The tabulated ML-estimated band gap of KSc(TeO3)2 (P63mc) is 4.04 eV. The tabulated ML-estimated work function of Y2In3Rh10 is 4.32 eV. The tabulated ML-estimated band gap of Rb4EuAs2Se8 is 0.23 eV. The tabulated ML-estimated highest phonon frequency of yttrium oxide (YO12) is 1473 cm-1. The tabulated ML-estimated electron effective mass of Cd2AgBr5 is 0.29 m₀. The tabulated ML-estimated enthalpy of formation of Li2Au intermetallic is -0.47 eV/at.. The tabulated ML-estimated Debye temperature Θ_D of Tl(RhS)2 is 210 K. The tabulated ML-estimated band gap of NaNb3(TbO3)4 is 3.52 eV. The tabulated ML-estimated compression modulus of NiPSe is 130 GPa. The tabulated ML-estimated hardness of gallium barium oxide (GaBaO2) is 4.82 gigapascals. The tabulated ML-estimated band gap of SnS1.81Se0.19 is 2.09 eV. The tabulated ML-estimated band gap of manganese thallium oxide (Mn3Tl2O4) is 1.84 eV.